Estimated by a model fitted to DFT

At the estimated r²SCAN level, Ta_i migration in alumina (R-3c) (corundum, charge state +1) shows a migration barrier of 2.95 eV.
At the surrogate HSE06 level, Co_i-Te_Si in c-silicon shows a pairing energy (EF at midgap, energy released on pairing) of -0.15 eV.
According to surrogate HSE06, Fe_i-C_O in bixbyite scandium oxide has a pairing energy ((C_O–Fe_i)⁷⁺ formed from C_O⁶⁺ + Fe_i⁺, energy released on pairing) of -1.13 eV.
According to ML-predicted HSE06, Li_Si-Al_Si in beta-silicon nitride has a pairing energy ((Al_Si–Li_Si)⁴⁻ formed from Al_Si⁻ + Li_Si³⁻, energy released on pairing) of -1.86 eV.
According to ML-predicted HSE06, C_i-Sr_Zr in HZO (Pc) (ordered alloy structure) has a pairing energy (neutral defects, energy released on pairing) of 4.89 eV.
According to estimated HSE06, Mn_i-N_O in polar orthorhombic hafnium oxide (Pca21) has a pairing energy ((N_O–Mn_i)²⁻ formed from N_O⁻ + Mn_i⁻, energy released on pairing) of 0.08 eV.
At the ML-estimated HSE06 level, Fe on Ga's site next to Hf on Ga's site in wurtzite GaN (P63mc) shows a pairing energy (EF at midgap, energy released on pairing) of 0.09 eV.
At the surrogate HSE06 level, interstitial vanadium adjacent to a chlorine-for-nitrogen substitution in c-boron nitride shows a pairing energy ((Cl_N–vanadium_i)⁴⁺ formed from Cl_N²⁺ + vanadium_i²⁺, energy released on pairing) of -2.38 eV.
According to ML-r²SCAN, Co_i migration in cuprous oxide (Pn-3m) (cuprite, charge state +2) has a migration barrier of 0.52 eV.
According to ML-predicted HSE06, La on In's site next to interstitial F in InGaZnO4 (P2/m) (an ordered alloy) has a pairing energy ((La_In–F_i)⁰ formed from La_In⁰ + F_i⁰, energy released on pairing) of 0.61 eV.
According to surrogate HSE06, O_C-Cl_C in 4H-silicon carbide has a pairing energy ((Cl_C–O_C)³⁺ formed from Cl_C²⁺ + O_C⁺, energy released on pairing) of 0.76 eV.
According to ML-HSE06, Y_Zn-Cu_Zn in wurtzite zinc oxide has a pairing energy ((Cu_Zn–Y_Zn)⁰ formed from Cu_Zn⁰ + Y_Zn⁺ + e⁻, energy released on pairing) of 0.41 eV.
At the estimated HSE06 level, As on N's site next to I on N's site in wurtzite AlN (P63mc) shows a pairing energy (EF at the VBM, energy released on pairing) of -1.46 eV.
At the ML-predicted HSE06 level, H_i-Be_Si in quartz (silica) (P3221) (remark: shallow levels aren't counted) shows a transition level ε(0/+) measured from the VBM of 0.83 eV.
At the estimated HSE06 level, Sc_Si-Hf_Si in disilicon dinitride oxide (Cmc21) shows a pairing energy ((Hf_Si–Sc_Si)⁺ formed from Hf_Si⁰ + Sc_Si⁺, energy released on pairing) of 0.56 eV.
According to surrogate HSE06, Mn_i-Sn_C in carbon (Fd-3m) has a pairing energy ((Sn_C–Mn_i)⁰ formed from Sn_C⁰ + Mn_i⁰, energy released on pairing) of 0.88 eV.